## AgGeF<sub>3</sub> (space group P2<sub>1</sub>3)
ML-DFT (r2SCAN) results
effective hole mass: 5.5 m_0

## GaSbF4 (space group Cmc21)
ML-DFT (r2SCAN) results
effective hole mass: 4.0 m_0

## KNb3O8 (space group Pmmn)
ML-DFT (r2SCAN) results
effective hole mass: 4.9 m_0

## HgCoSnF6 (space group P21/c)
ML-r2SCAN+U results
effective hole mass: 5.2 m_0

## barium bismuth aluminum sulfide Ba<sub>2</sub>BiAlS<sub>5</sub> (space group Pnma)
ML-r2SCAN+rVV10 results
effective hole mass: 2.91 m_0

## Zr<sub>2</sub>Ti<sub>4</sub>Zn<sub>3</sub>SeO<sub>18</sub> (space group Pnma)
ML-DFT (r2SCAN) results
effective hole mass: 3.8 m_0

## NaCaNdGe3O9 (space group P212121)
ML-DFT (r2SCAN) results
effective hole mass: 11.5 m_0

## RbLi₂SbS₄ (space group I4̄2m)
ML-r2SCAN+rVV10 results
effective hole mass: 1.88 m_0

## barium germanide Ba<sub>2</sub>Ge (space group Fm-3m)
ML-DFT (r2SCAN) results
effective hole mass: 0.87 m_0

## SbPC<sub>2</sub>N<sub>2</sub>Cl<sub>4</sub>O<sub>2</sub> (space group P2<sub>1</sub>/c)
ML-r2SCAN+rVV10, averaged at 300 K results
mean hole effective mass m<sub>h</sub>*: 7.2 m_0

## rubidium arsenide Rb<sub>2</sub>As<sub>3</sub> (space group Pnma)
ML-r2SCAN+rVV10 results
effective hole mass: 1.35 m_0

## KNa(BH4)2 (space group R-3m)
ML-DFT (r2SCAN) results
effective hole mass: 3.5 m_0

## Ag3NbSe2S2 (space group P213)
ML-r2SCAN+rVV10 results
effective hole mass: 1.19 m_0

## Cs12Be2HgAs2P4 (space group R-3m)
ML-r2SCAN+rVV10 results
effective hole mass: 2.22 m_0

## scandium uranium titanium oxide Sc<sub>6</sub>U<sub>3</sub>TiO<sub>20</sub> (space group Pmn2<sub>1</sub>)
ML-DFT (r2SCAN) results
effective hole mass: 2.75 m_0

## barium tin arsenide BaSnAs<sub>2</sub> (space group I-42d)
ML-r2SCAN+rVV10 results
effective hole mass: 0.307 m_0

## Zr<sub>2</sub>In<sub>2</sub>SnMo<sub>2</sub>O<sub>11</sub> (space group R-3)
ML-DFT (r2SCAN) results
effective hole mass: 1.94 m_0

## lithium protactinium thorium oxide LiPa<sub>2</sub>ThO<sub>8</sub> (space group F222)
ML-DFT (r2SCAN) results
effective hole mass: 2.03 m_0

## SrAlSi<sub>4</sub>O<sub>3</sub>N<sub>5</sub> (space group Cmc2<sub>1</sub>)
ML-DFT (r2SCAN) results
effective hole mass: 2.73 m_0

## BaTb2Se4 (space group Pnma)
ML-DFT (r2SCAN) results
effective hole mass: 0.75 m_0

## rubidium silver gallium bromide RbAgGa<sub>2</sub>Br<sub>8</sub> (space group P-3)
ML-r2SCAN+rVV10 results
effective hole mass: 3.9 m_0

## InMnZrCl₆ (space group C2/c)
ML-r2SCAN+U+rVV10 results
effective hole mass: 2.58 m_0

## Li<sub>2</sub>La<sub>6</sub>PtSeCl<sub>17</sub> (space group C2/m)
ML-r2SCAN+rVV10 results
effective hole mass: 9.7 m_0

## Tl<sub>2</sub>Ni<sub>2</sub>TeO<sub>6</sub> (space group C2/m)
ML-r2SCAN+U results
effective hole mass: 1.05 m_0

## vanadium bismuth oxide V<sub>5</sub>Bi<sub>2</sub>O<sub>12</sub> (space group C2/m)
ML-DFT (r2SCAN) results
effective hole mass: 3.5 m_0

## Ti2OsIr2Ge2 (space group R3m)
ML-DFT (r2SCAN) results
effective hole mass: 0.47 m_0

## BeH(BH<sub>4</sub>) (space group I2<sub>1</sub>2<sub>1</sub>2<sub>1</sub>)
ML-DFT (r2SCAN) results
effective hole mass: 1.87 m_0

## Eu<sub>2</sub>O<sub>2</sub>(CO<sub>3</sub>) (space group Cmcm)
ML-DFT (r2SCAN) results
effective hole mass: 3.24 m_0

## PdBrF3 (space group P1)
ML-r2SCAN+rVV10 results
effective hole mass: 3.06 m_0

## yttrium tungsten oxide Y<sub>2</sub>W<sub>3</sub>O<sub>12</sub> (space group Fmmm)
ML-DFT (r2SCAN) results
effective hole mass: 5.8 m_0

## bismuth manganese tantalum oxide Bi<sub>12</sub>MnTa<sub>3</sub>O<sub>28</sub> (space group P1)
ML-DFT (r2SCAN) results
effective hole mass: 6.0 m_0

## ordered Cs<sub>0.25</sub>Rb<sub>0.5</sub>Li<sub>0.25</sub>Cl (space group Cmcm)
ML-DFT (r2SCAN) results
effective hole mass: 6.1 m_0